Approximate values from a learned model for possibly hypothetical materials:

| Compound | Symmetry | System | Method | Formation energy [eV] |
|---|---|---|---|---|
| Mg2AsN3 | Cmc21 | neutral Mg vacancy, Mg-rich | ML-r2SCAN | 6.7 |